Estimates, from a fitted model

compound | ML-estimated polycrystalline shear modulus [GPa]
Ti4YN2 (R-3m) is 94
Mo0.3Nb0.7 (Im-3m) is 55
Ti₂SN₂ is 89
Fe₀.₉₅Ni₀.₀₅ is 73
Lu0.24Al0.56Co6.32W0.88 is 88
Cu(AsF₆)₂ is 10.4
NbVNi is 71
Ta₀.₃₃Fe₀.₄₀₅Co₀.₀₄₅Al₀.₂₂ is 108
HoIn₂ is 31.6
Na₇Al₁₃ is 23.7
Ba₂O is 6.1
Al0.716Ni0.9894Mn0.0029Cu0.2917 is 65
Gd₂SrSc₂O₇ is 83
BaCoF₅ is 23.2
Sr(HO)₂ is 19.6
Dy3Co7B2 is 65
Sr₂LiScSi₂ is 32.7
Hf₄AlN₃ is 121
AsNF₂ is 6.6
Zn0.8958Mn0.0471O is 44.9
PrGeAuSe₄ is 19.7
Fe₁.₅Pt₂.₅ is 89
PN is 59
Ti₂Ce₃ is 16.1
Zr1.9Ni2Sn1.1 is 67
Fe0.8Pd0.2 is 65
NBr3 is 5.0
PdB₂ is 84
Bi3F10Na is 24.5
NaLa₀.₉₆Sc₀.₀₄TiO₄ is 59
Eu₁.₂Nd₀.₈O₃ is 60
SmCoHgSe₂O₆ is 27.2